# A fitted model's guesses for known or invented materials (not calculations)

interface of PbZrO$_3$ with SrHfO$_3$, pseudomorphic on GdScO$_3$(001) by an ML model of a dielectric-dependent hybrid + SOC (remark: this method failed a lab check) => barrier height for electrons going from the first layer to the second layer 1.80 eV
PrAl12Ni12Ru2 (C2/c) by ML-r2SCAN => Drude plasma energy ħΩ_p 2.87 eV
triclinic Gd$_4$C$_2$O$_9$ (P1) by ML-r²SCANh => ε$_s$ 14.1
tetragonal Zr$_5$Sc$_3$Ti$_6$SiSb$_9$ (I$\bar{4}$m2) by ML-r2SCAN => G 56 GPa
NaTaO$_3$(010) covered by Pt$_3$Sn(111) by ML-r²SCAN+rVV10 (remark: this method failed a lab check) => work of separation 0.67 J/m²
LiAgHgGeS4 (Pc) by ML-r2SCAN => G 16.1 GPa
ZnMnSi2O6 (R3) by ML-r²SCAN+U and HSE06 => high-frequency relative permittivity 3.30
VIr on β-Ga2O3(-201) by ML-r2SCAN => interfacial energy per unit area (γ$_{int}$) 0.90 J/m²
monoclinic BaSnAs$_2$ (C2/c) by ML-HSE06 => estimated energy gap 1.25 eV
tetragonal ordered SmYMo$_{1.5}$W$_{1.5}$O$_{12}$ (P$\bar{4}$m2) by ML-r2SCAN => effective mass of holes 12.6 m₀
YB$_2$/AlAs(110) interface by ML-r²SCAN with HSE06 band edges (remark: this method failed a lab check) => φ$_{Bn}$ 0.83 eV
LaOBr(001) covered by Na(110) by ML-r²SCAN+rVV10 (remark: this method failed a lab check) => work of separation 0.20 J/m²